According to ML-r2SCAN with HSE06 band edges, the AlP(110)–PtTe2 interface (remark: this method failed a lab check) has a ΦBn of 0.9 eV. At the ML-r2SCAN with HSE06 band edges level, V2Ga5 on diamond(111) (remark: this method failed a lab check) shows a ΦBn of 4.1 eV. At the ML-r2SCAN with HSE06 band edges level, the SiGe(110)–Pd5B2 interface (remark: this method failed a lab check) shows a ΦBn of 0.7 eV. According to ML-r2SCAN with HSE06 band edges, the BP(110)–AuGa interface (remark: this method failed a lab check) has a ΦBn of 1.4 eV. At the ML-r2SCAN with HSE06 band edges level, the diamond(111)–La2Ni3 interface (remark: this method failed a lab check) shows a ΦBn of 4.0 eV. At the ML-r2SCAN with HSE06 band edges level, the BeTe(001)–Pt3Pb interface (remark: this method failed a lab check) shows a ΦBn of 1.9 eV. At the ML-r2SCAN with HSE06 band edges level, ErZn12 on Si(111), with segregated Er (remark: this method failed a lab check; 4f levels left out) shows a ΦBn of 0.3 eV. According to ML-r2SCAN with HSE06 band edges, the O-terminated diamond(111)–MgRh interface (remark: this method failed a lab check) has a ΦBn of 4.4 eV. According to ML-r2SCAN with HSE06 band edges, the Ga2AsSb(110)–TaPt3 interface (remark: this method failed a lab check) has a ΦBn of 0.1 eV. At the ML-r2SCAN with HSE06 band edges level, Zr3Cu4Si2 on β-Ga2O3(001) (remark: this method failed a lab check) shows a ΦBn of 0.0 eV. At the ML-r2SCAN with HSE06 band edges level, the SiGe(001)–NiBi2 interface (remark: this method failed a lab check) shows a ΦBn of 0.8 eV. According to ML-r2SCAN with HSE06 band edges, the O-terminated diamond(001)–OsO2 interface (remark: this method failed a lab check) has a ΦBn of 3.1 eV. At the ML-r2SCAN with HSE06 band edges level, the AlSb(110)–VZn3 interface (remark: this method failed a lab check) shows a ΦBn of 1.1 eV. At the ML-r2SCAN with HSE06 band edges level, the ZnTe(001)–Ta2Si interface (remark: this method failed a lab check) shows a ΦBn of 1.4 eV. At the ML-r2SCAN with HSE06 band edges level, the 6H-SiC(0001)–Hf2Pd interface (remark: this method failed a lab check) shows a ΦBn of 0.8 eV. According to ML-r2SCAN with HSE06 band edges, the β-Ga2O3(010)–Ti2Pd interface (remark: this method failed a lab check) has a ΦBn of 0.1 eV. According to ML-r2SCAN with HSE06 band edges, the Si(111)–HfW2 interface (remark: this method failed a lab check) has a ΦBn of 0.3 eV. According to ML-r2SCAN with HSE06 band edges, the 4H-SiC(0001)–ZrAl3 interface (remark: this method failed a lab check) has a ΦBn of 1.2 eV. According to ML-r2SCAN with HSE06 band edges, the Ge(111)–LaSi2 interface (remark: this method failed a lab check) has a ΦBn of 0.5 eV. According to ML-r2SCAN with HSE06 band edges, the GaAs(001)–Hf5Sn3 interface (remark: this method failed a lab check) has a ΦBn of 0.6 eV. According to ML-r2SCAN with HSE06 band edges, Sc on AlGaN2(10-10) (remark: this method failed a lab check) has a ΦBn of 1.5 eV. According to ML-r2SCAN with HSE06 band edges, the AlN(10-10)–Ni2P interface (remark: this method failed a lab check) has a ΦBn of 2.6 eV. At the ML-r2SCAN with HSE06 band edges level, SrGe on c-BN(001) (remark: this method failed a lab check) shows a ΦBn of 2.8 eV. According to ML-r2SCAN with HSE06 band edges, the diamond(001)–LaB6 interface (remark: this method failed a lab check) has a ΦBn of 4.5 eV.